Within ML-r2SCAN+U, Cu2Si2O5 [P1] is found to have an electron band mass of 0.78 m_0.
Within ML-r2SCAN+U and HSE06, NiAl2O3(O2) [P2_1/c, No. 14] is found to have an ε_s of 11.2.
Within ML-r2SCAN+rVV10, a neutral S vacancy in Li3NbS4 [I41/amd] (S-rich) is found to have an energy of formation of 3.18 eV.
Within ML-r2SCAN, Na2W4O13 [P-1] is found to have a shear modulus of 36.0 GPa.
Within ML-r2SCAN, CaV2CrS6 [Imm2] is found to have a plasma frequency of 0.64 eV.
Within ML-r2SCAN+rVV10, LuAgO2 [R-3m] is found to have a shear modulus of 31.6 GPa.
Within ML-r2SCAN and r2SCAN+rVV10, Cd4Ag2SnBi6Te2Se14 [C2, No. 5] is found to have an ε_s of 37.2.
Within ML-r2SCAN+rVV10, Ag(111)/CoSi2(111) (fluorite type) (remark: this method failed a lab check) is found to have a reversible work per unit area to separate the interface into two free surfaces of 2.40 J/m².
Within ML-r2SCAN, CuZn2P2N5 [C222_1, No. 20] is found to have a compression modulus of 197 GPa.
Within ML-r2SCAN+U, a (010)-oriented MgFe2S4 surface [P2/c, No. 13] (from the bulk band edges) is found to have an ionisation energy of 6.13 eV.
the Si1−xGex (x = 0.125)/AlxGa1−xAs (x = 0.125) heterojunction, strained to Si0.71875Ge0.28125 (001) was studied in ML-HSE06 + SOC (remark: this method failed a lab check), where its ΔE_v (Si0.875Ge0.125 relative to Al0.125Ga0.875As) equals -0.24 eV.
The point defect O(Sb) in ordered GaSb0.125As0.875 [F-43m, No. 216] was studied in ML-HSE06 (remark: further charges may be stable), where its (0/-) defect level above the top of the valence band equals 0.82 eV.
Within ML-r2SCAN+rVV10, K3HfAlBr3F10 [P2/m, No. 10] is found to have an estimated electronic band gap of 0.67 eV.
Within ML-r2SCAN and r2SCAN+rVV10, CaC2Se2O6F6 [C2/c, No. 15] is found to have an ε_s of 4.42.
RhIrO4 [P21/c] was studied in ML-HSE06, where its estimated electronic band gap equals 0.06 eV.
Sc4AsS3 [Cmmm] was studied in ML-r2SCAN, where its compression modulus equals 100 GPa.
Within ML-r2SCAN with HSE06's shift, niobium zinc oxynitride glass (Nb0.9Zn0.1O0.601N1.166) (remark: a learned potential made the glass; this method failed a lab check) is found to have an estimated Tauc bandgap E_g of 2.75 eV.
The point defect O(i) in AlBO3 [R-3c, No. 167] was studied in ML-HSE06 (remark: further charges may be stable), where its (+/0) defect level above the top of the valence band equals 0.91 eV.
Within ML-r2SCAN, a solid solution of calcium in copper at a temperature of 650 K is found to have a free energy of grain boundary segregation of -1.36 eV.
Within ML-r2SCAN, K8RbMg3PaF20 [I-4m2, No. 119] is found to have a valence-band hole effective mass of 19.2 m_0.
amorphous Si69Zr13Ge13Al5 oxide was studied in ML-r2SCAN (remark: a learned potential made the glass), where its static relative permittivity equals 5.17.
Within ML-r2SCAN+rVV10, Ba2MgTe3 [P-3m1, No. 164] is found to have a valence-band hole effective mass of 0.73 m_0.
Within ML-HSE06 + SOC, the InxGa1−xAs (x = 0.4375)/MgS heterojunction, strained to GaAs (001) (remark: this method failed a lab check) is found to have a ΔE_c (MgS relative to In0.4375Ga0.5625As) of 0.92 eV.
LaYO2Se [P21/m] was studied in ML-r2SCAN, where its compression modulus equals 83 GPa.
Within ML-r2SCAN+rVV10 with HSE06 band edges, Li on K's site in K4BaY6S12 [C2/m] (remark: further charges may be stable) is found to have a (0/-) defect level above the top of the valence band of 3.04 eV.
Within ML-r2SCAN+rVV10 with HSE06 band edges, the AlGaAs2(100) (P-4m2) [zincblende (110)]/La2SiO5(10-1) (P2_1/c) heterojunction is found to have a ΔE_v (AlGaAs2 relative to La2SiO5) of 3.27 eV.
The point defect C(i) in Cd2CO4 [I4/mmm, No. 139] was studied in ML-DD-RSH-CAM (remark: further charges may be stable), where its (0/-) defect level above the top of the valence band equals 4.42 eV.
Si0.45In0.38Ge0.17 glass was studied in ML-r2SCAN with HSE06's shift (remark: a learned potential made the glass; this method failed a lab check), where its estimated Tauc bandgap E_g equals 0.75 eV.
Within ML-r2SCAN+rVV10 with HSE06 band edges, P-3m1 HfS2(0001) on Fm-3m NiO(100) is found to have a ΔE_v (HfS2 relative to NiO) of -0.35 eV.
Within ML-r2SCAN with HSE06 band edges, Ge on O's site in LaNb7O12 [P21/c] (in the growth that favours it most) (remark: further charges may be stable) is found to have a formation energy ΔE_f with the Fermi level at the center of the bandgap of 2.54 eV.
bilayer GeAsSe was studied in ML-r2SCAN+rVV10 (remark: this method failed a lab check), where its energy per unit area required to separate the layers equals 0.272 J/m².
Within ML-r2SCAN with HSE06 band edges, the point defect Al(Zn) in HgZn2S3 [Fdd2, No. 43] (remark: further charges may be stable) is found to have a (+/0) defect level above the top of the valence band of 2.08 eV.